- SbLu2Se2S4 [P63/m, #176]: ML-DFT-HSE06 predicted bandgap energy 0.0 eV